{"compound": "BaMgIr₂Zn₂ (101̄0)", "space_group": "P3̄m1", "method": "ML-r2SCAN", "vacuum work function [eV]": 2.98}
{"compound": "Sr2Mg10GaNi2Ag4", "space_group": "C2/c", "method": "ML-r2SCAN", "estimated bandgap energy [eV]": 0.00}